A fitted model's guesses for known or invented materials.

According to ML-HSE06 on a learned potential's paths, migration of the lead vacancy in Hf₂PbO₅ (Cmmm) (ion charge: 2, path: the easiest) has a migration barrier of 2.77 eV.
According to ML-HSE06 on a learned potential's paths, migration of the indium interstitial in InScPbCl₆ (P312) (ion charge: 1, path: the easiest) has a migration barrier of 0.33 eV.